Approximate values: calculated results with some random noise added.

Note that the approximate r2SCAN+rVV10 with HSE06 band edges barrier height Φ_Bn for Pm-3m BaNbO3(100) on I41/amd ZrSiO4(110) (remark: this method failed a lab check: a barrier's change between two metals on one substrate) is 1.4 eV.
Checked the approximate r2SCAN with HSE06 band edges barrier height Φ_Bn for Ti on H-terminated diamond(001) (remark: this method failed its lab check) and got 4.48 eV.
With exchange and correlation described by approximate r2SCAN+rVV10 with HSE06 band edges, the barrier height Φ_Bn for W(110) on SrF2(111) (fluorite structure) is 2.85 eV.
In the approximate r2SCAN+rVV10 with HSE06 band edges description of fcc copper (100) on an orthorhombic disilicon dinitride oxide (110) substrate (remark: this method failed a lab check: a barrier's change between two metals on one substrate), the barrier height Φ_Bn is about 4.02 eV.
Approximate r2SCAN+rVV10 with HSE06 band edges puts the barrier height Φ_Bn for bcc niobium (110) on a monoclinic beryllium diphosphide (111̄) substrate (remark: this method failed a lab check: a barrier's change between two metals on one substrate) at about 0.90 eV.
With approximate r2SCAN with HSE06 band edges, the barrier height Φ_Bn for a titanium trialuminide/β-Ga₂O₃ (100) Schottky junction (remark: this method failed its lab check) is 0.18 eV.
If you need the barrier height Φ_Bn for tetragonal dizirconium silicide (101) on a loellingite iron diarsenide (010) substrate (remark: this method failed a lab check: a barrier's change between two metals on one substrate), approximate r2SCAN+rVV10 with HSE06 band edges gives about 0.2 eV.
Question: For Cmcm Nb2B3(010) on Pnma SrZnO2(101) (remark: this method failed a lab check: a barrier's change between two metals on one substrate), what is the barrier height Φ_Bn in approximate r2SCAN+rVV10 with HSE06 band edges? Answer: about 0.68 eV.
The value we adopt for the approximate r2SCAN+rVV10 with HSE06 band edges barrier height Φ_Bn of γ′-Cu₃Al (001) on a tetragonal Ga₂AsP (100) [zincblende (110)] substrate (remark: this method failed a lab check: a barrier's change between two metals on one substrate) is 1.1 eV.
Checked the approximate r2SCAN with hybrid band edges conduction-band offset ΔE_c (Ti₀.₇Sc₀.₃O₁.₁₃N₀.₄₈ minus GaN) for amorphous Ti0.7Sc0.3O1.13N0.48 on GaN (remark: a learned potential made the glass; this method failed a lab check: barrier for electrons) and got 0.26 eV.
The approximate r2SCAN+rVV10 with HSE06 band edges data give the barrier height Φ_Bn for Pnma PtGe(011) on C2/c Nb2O5(100) (remark: this method failed a lab check: a barrier's change between two metals on one substrate) as 0.08 eV.
Note on strontium (111) on a lithium niobate (112̄0) substrate: barrier height Φ_Bn with approximate r2SCAN+rVV10 with HSE06 band edges is 0.8 eV.
Note on hexagonal tungsten mononitride (0001) on a hexagonal InGaO₃ (0001) substrate (remark: this method failed a lab check: a barrier's change between two metals on one substrate): barrier height Φ_Bn with approximate r2SCAN+rVV10 with HSE06 band edges is about 0.22 eV.
